Estimates for ideal, clean interfaces

Crystal & Functional & Remark & Ideal work of separation [J/m2] \\
\hline
NbGa$_3$ (001) grown on Fe (100) & surrogate r2SCAN+rVV10 & - & 3.9 \\
Fdd2 Sr3P4(010) on Fm-3m LiF(100) & surrogate r2SCAN+rVV10 & - & 0.4 \\
V (100) grown on Ag$_2$BaS$_2$ (10$\bar{1}$1) & surrogate r2SCAN+rVV10 & this method failed a lab check: work of separation & 2.2 \\
Fm-3m Cu(111) on P2/c ScTaO4(110) & surrogate r2SCAN+rVV10 & this method failed a lab check: work of separation & 0.8 \\
ScPt$_3$ (100) grown on Rb$_2$Se$_3$ (110) & surrogate r2SCAN+rVV10 & this method failed a lab check: work of separation & 1.3 \\
Fd-3m YNi2(111) on Im-3m Ta(100) & surrogate r2SCAN+rVV10 & - & 3.4 \\
Pm-3m Ni3Si(110) on Cmcm Hf3AlN(021) & surrogate r2SCAN+rVV10 & - & 5 \\
F-43m ZnS(110) on Fm-3m SnTe(100) & surrogate r2SCAN+rVV10 & - & 0.3 \\
CuZn(110) on LiCl(001) (rock salt structure) & surrogate r2SCAN+rVV10 & this method failed a lab check: a work of adhesion's change between two substrates & 0.3 \\
SmRh (100) grown on Sr$_2$TiO$_4$ (001) & surrogate r2SCAN+rVV10 & this method failed a lab check: work of separation & 1.7 \\
Pt$_3$Ge$_2$ (100) grown on PbI$_2$ (0001) [4H polytype] & surrogate r2SCAN+rVV10 & this method failed a lab check: work of separation & 0.6 \\
Ti$_2$Se (010) grown on TaP (101) & surrogate r2SCAN+rVV10 & - & 3.9 \\
Cmcm Sr3Sn2O7(100) on P4/nmm SrHBr(001) & surrogate r2SCAN+rVV10 & - & 0.4 \\
P-62m TaN(10-10) on I4/mmm Sr2TiO4(001) & surrogate r2SCAN+rVV10 & this method failed a lab check: work of separation & 1.9 \\
WN (10$\bar{1}$0) grown on PbTe (100) & surrogate r2SCAN+rVV10 & this method failed a lab check: work of separation & 0.5 \\
ZnP$_2$ (001) grown on Si$_2$CN$_4$ (100) & surrogate r2SCAN+rVV10 & - & 0.9 \\
Nb$_5$Se$_4$ (110) grown on Li (110) & surrogate r2SCAN+rVV10 & - & 1.3 \\
P4/mbm Nb3B2(100) on Fm-3m Cu(110) & surrogate r2SCAN+rVV10 & - & 3.6 \\
Pm-3m AuZn(110) on F-43m ScNiSb(110) & surrogate r2SCAN+rVV10 & this method failed a lab check: work of separation & 2.1 \\
Pt (111) grown on BaGeF$_6$ (11$\bar{2}$0) & surrogate r2SCAN+rVV10 & this method failed a lab check: work of separation & 0.4 \\
CoSn (10$\bar{1}$0) grown on Ta$_2$C (0001) & surrogate r2SCAN+rVV10 & - & 4.5 \\
LuMg (100) grown on TiRe (100) & surrogate r2SCAN+rVV10 & - & 4.3 \\
TbMg (110) grown on HfGe$_2$ (010) & surrogate r2SCAN+rVV10 & - & 2.4 \\
NiAl (110) coating on HfGeO$_4$ (001) & surrogate r2SCAN+rVV10 & this method failed a lab check: a work of adhesion's change between two substrates & 1.2 \\
Pb$_3$O$_4$ (100) grown on BeS (110) & surrogate r2SCAN+rVV10 & - & 1.2 \\
Ti$_2$AlN (0001) grown on AlInN$_2$ (100) [wurtzite (11-20)] & surrogate r2SCAN+rVV10 & this method failed a lab check: work of separation & 3.8 \\
TiRu (110) grown on trigonal SiO$_2$ (10$\bar{1}$0) & surrogate r2SCAN+rVV10 & this method failed a lab check: work of separation & 3.3 \\
Ir (110) grown on Cs$_2$P$_3$ (001) & surrogate r2SCAN+rVV10 & this method failed a lab check: work of separation & 0.7 \\
FePt (101) grown on Bi (01$\bar{1}$2) & surrogate r2SCAN+rVV10 & - & 2.2 \\
Pm-3n Cr3Si(111) on P6/mmm TiB2(0001) & surrogate r2SCAN+rVV10 & - & 6 \\
MoC (10$\bar{1}$0) grown on Li$_2$Se (111) & surrogate r2SCAN+rVV10 & this method failed a lab check: work of separation & 0.6 \\
CoAl (110) grown on LaTe (100) & surrogate r2SCAN+rVV10 & - & 1.7 \\